Predictions of a model fitted to DFT for real and hypothetical materials (not first-principles results):

| Crystal | Space group | Theory | Result |
|---|---|---|---|
| La3BiN | P63/mmc, no. 194 | ML-r2SCAN+rVV10 | highest phonon frequency 411 cm-1 |
| clinopyroxene CaMgGe2O6 | - | ML-r²SCAN | elastic constant (C66) 55 GPa |
| C12H11ClSc2O2S | P-1, no. 2 | ML-r2SCAN+rVV10 shifted to the HSE06 gap | onset of direct absorption at 10 per μm 4.1 eV |
| Ca3BeO4 | R-3c, no. 167 | ML-r2SCAN+rVV10 | Young's modulus 169 GPa |
| Zr12Si5Al | Immm | ML-r²SCAN | resistivity times mean free path 29 ×10⁻¹⁶ Ω m² |
| Na2CaFeF7 | Imma, no. 74 | ML-r2SCAN+U | log moment slope with log volume 0.0 |
| SrZnPoO5 | C2/c, no. 15 | ML-HSE06 | predicted band gap with spin-orbit coupling 2.0 eV |
| C14H11IO3S | P-1, no. 2 | ML-r2SCAN+rVV10 shifted to the HSE06 gap | Abbe number 21 |
| Al2WN4 | Cc, no. 9 | ML-r²SCAN | predicted least direct gap 2.8 eV |
| Ac8Sn6Ge2TeO3 | Cmmm, no. 65 | ML-r2SCAN+rVV10 | states at Fermi level 0.24 per eV per atom |
| V2Ge3O9 | P321, no. 150 | ML-r2SCAN+U | Young's modulus 140 GPa |
| Rb2YPuS4 | P2/m, no. 10 | ML-r2SCAN+rVV10 shifted to the HSE06 gap | refractive index at 589 nm 2.3 |
| ZnAg4Au7 | P3m1, no. 156 | ML-r²SCAN | cohesive energy 3.1 eV/atom |
| Zr2Ni3 | P4/nmm, no. 129 | ML-r²SCAN | net magnetic moment 0.00 μB per atom |
| K10Hf3Th2Cl30 | Fm-3m, no. 225 | ML-r2SCAN+U+rVV10 | volume 30 Å³ per atom |
| PdCCr14 | P4/mmm, no. 123 | ML-r²SCAN | spin polarisation at Fermi level 6 % |